Compound & Space group & Method & Average sound velocity [km s⁻¹] \\
\hline
CaNb$_{3}$Se$_{6}$ & P6$_{3}$/mcm & ML-r2SCAN & 2.9 \\